Rough figures, taken from calculations and perturbed at random.

Question: For interstitial N next to interstitial N in wurtzite GaN (P63mc), what is the E_bind for Fermi energy at mid-gap (energy cost of separating the pair) in approximate HSE06? Answer: about 1.7 eV.
[approximate r2SCAN with HSE06 band edges] The p-type Schottky barrier for RhO₂/AlGaN₂(0001̄) (remark: this method failed its lab check) is 0.0 eV.
The (0 0 1) in-plane migration barrier for interstitial Be (Beᵢ) diffusion in wurtzite zinc oxide (P6₃mc, doubly positive), according to approximate r²SCAN, is about 0.84 eV.
Method: approximate HSE06; property: E_bind for neutral pair from neutral constituents (energy cost of separating the pair); structure: a defect pair of a substitutional Sb dopant and a substitutional Ge dopant in diamond cubic silicon; value: about 0.31 eV.
